Machine-learning estimates, not calculations

surrogate r2SCAN+rVV10 run on Re(0001)/spinel-structured MgAl2O4(001) interface (remark: this method failed a lab check: a work of adhesion's change between two substrates) finished: work of separation = 0.9 J/m²